Neither calculated nor measured, every value below is a machine-learned model's estimate of what the named method would find. Some random noise has been added.

Next is the dopant-decorated vacancy SnV in silicon with one O atom in an interstitial position attached, where ML-estimated HSE06 puts the interstitial detachment energy (cost of moving the added interstitial far from the cluster, all species neutral) at 2.18 eV.
Evaluating the complex binding energy (sum of the two neutral formation energies minus that of the neutral pair) for the 1NN complex of one Mn atom in an interstitial position with a single Y atom replacing Mo in bulk 2H-MoS2 with ML-estimated HSE06 gives 1.59 eV.
Using ML-estimated HSE06, we find that the defect-pair binding energy (all species neutral, positive for attraction) for the P-on-Se substitution and the Sb_Se substitutional defect in adjacent positions in the zinc-blende ZnSe lattice is 0.7 eV.
For Hf5Sn3 (relaxed from COD 1523285) on SiGe(110) with interstitial O at the interface (remark: an idealized interface), the segregation energy (final minus initial energy as the dopant leaves the semiconductor interior for the best interface site) at the ML-estimated r2SCAN level of theory is -1.95 eV.
Evaluating the work of separation (relaxed separated slabs minus the joined interface, per unit area, with the impurity on its preferred side) for Ru(0001) on Zr-ended orthorhombic perovskite-type CaZrO3(010) with an amount of O equivalent to 0.40 ML trapped beneath the film (remark: this method failed a lab check: a work of adhesion's change between two substrates) with ML-estimated r2SCAN+rVV10 gives about 1.09 J/m2.
Turning to Ge on a host lattice site at an interface site in the TaRh3/Si(001) stack (remark: an idealized interface), the ML-estimated r2SCAN segregation energy (negative when the best interface site is more stable than a site inside the semiconductor) amounts to about 0.1 eV.
This section concerns S occupying one O site as a nearest neighbour of an extra Co atom between lattice sites in ZrO2, whose pair binding energy (energy of the isolated neutral defects minus that of the neutral pair) in ML-estimated HSE06 is 0.3 eV.
Checked the ML-estimated HSE06 binding energy (energy released when two neutral defects form a neutral pair) for a defect pair in WS2 (P63/mmc) with one Ta atom in an interstitial position next to Bi substituting for S and got about 0.78 eV.
The predicted total binding energy (neutral cluster relative to all its separate neutral parts, positive if bound) for the vacancy-centred S2TeV cluster in Si (Fd-3m), using ML-estimated HSE06, is about 8.5 eV.
Checked the ML-estimated HSE06 pair dissociation energy (energy needed to split the neutral pair into isolated neutral defects) for substitutional Be on the Zn site next to a vacant Zn site in wurtzite ZnO and got 0.74 eV.
Question: For the H-on-As substitution next to Sc substituting for Ga in zinc-blende GaAs, what is the neutral-pair binding energy in ML-estimated HSE06? Answer: 1.3 eV.
For the first-neighbour pair formed by an adsorbed Fe atom and a single Cr adatom in monolayer MoSe2, the pair binding energy (energy of the isolated neutral defects minus that of the neutral pair) at the ML-estimated HSE06 level of theory is 2.0 eV.
Within the ML-estimated HSE06 approximation, the capture energy (drop in energy on adding one neutral interstitial to the neutral cluster) for a monovacancy with three Mg substituted in its first shell in germanium after capturing Pd at an interstitial site takes the value 1.9 eV.
